# Values estimated by a neural network for real and hypothetical materials

At the ML-DFT (r2SCAN) level, RhPt₂Pd₁₃BiSn₂ (space group P1̄, triclinic) shows an energy of formation of -0.23 eV/atom.